formula; functional; remark; contact angle [degrees]
Ir(001) on Ta2C(01−11) (anti-CdI2 structure); ML-r2SCAN+rVV10; this method failed a lab check; 55